Estimates, from a fitted model

Columns: ML-estimated bandgap [eV]; ML-estimated formation enthalpy [eV/atom]; ML-estimated Debye θ [K]
K$_{6}$Nd$_{2}$Si$_{2}$Mo$_{3}$O$_{19}$: 3.4 -2.64 330
europium strontium oxide Eu$_{0.5}$Sr$_{0.5}$O: 1.7 -3.15 370
BaGa$_{2}$Se$_{8}$W$_{2}$: 1.5 -0.84 190
MnPr$_{2}$Ge$_{2}$S$_{6}$O: 2.4 -1.56 280
KV$_{2}$I$_{0.3}$Cl$_{2.7}$O$_{13}$: 2.7 -0.86 280
silver palladium nickel sulfide Ag$_{2}$PdNiS$_{4}$: 0.67 -0.28 220
Cs2.94Tl0.06InS3: 3.2 -1.28 140
K3Ge3Bi5Se15: 1.1 -0.53 170
cesium magnesium zinc arsenide Cs$_{2}$Mg$_{6}$Zn$_{11}$As$_{12}$: 1.1 -0.54 280
La$_{5}$As$_{1.8}$Sb$_{0.2}$S$_{9}$Cl$_{3}$: 2.8 -1.87 260
K0.02Rb0.98Br: 7.0 -2.03 140
Bi$_{2}$GaS$_{2}$Cl$_{4}$F: 2.2 -1.13 180
Zn$_{2}$AlCs$_{3}$Ge$_{2}$As$_{6}$: 1.3 -0.49 210
Cu$_{0.55}$Ga$_{0.49}$Ge$_{0.51}$S$_{2}$: 2.5 -0.63 320
TeMo2.82Ta0.18Se7H6: 1.3 -0.34 190
EuCaGeSe$_{4}$: 2.1 -1.47 210
CdK$_{2}$Ge$_{2}$Se$_{6}$: 2.2 -0.77 170
H8C2I2N4Cl2O: 3.7 -0.29 180
P4/nmm HfSeO: 2.2 -2.66 320
Zn$_{3}$BN$_{3}$: 2.4 -0.43 430
CsTiN5O2: 2.9 -0.89 290
magnesium niobium selenide MgNb$_{2}$Se$_{4}$: 0.8 -1.14 290
C2/m Rb$_{2}$Hg$_{2}$Pd$_{0.3}$Cu$_{0.7}$Cl$_{8}$: 2.5 -1.26 140
barium hafnium oxide Ba$_{2}$HfO$_{4}$: 4.7 -3.52 380